Surrogate-model predictions

formula  space group  system  theory  remark  (−2/−1) CTL above the VBM [eV]
monoclinic HfO2  P21/c  interstitial F next to interstitial vanadium (V, which isn't a vacancy)  estimated HSE06  shallow levels aren't counted  5.09